Machine-learning estimates, not calculations

compound & space group & case & theory & result \\
\hline
4H-SiC & P63mc & N interstitial adjacent to Te substituting for C & ML-predicted HSE06 & pair binding energy (Te_C(+2) + N_i(-1) → Te_C–N_i(+1)) 1.24 eV \\
HfO2 & Pca21 & nearest-neighbor pair of a vacant Hf site and substitutional N on the O sublattice & ML-estimated HSE06 & fixed-charge binding energy (q = +3) 5.73 eV \\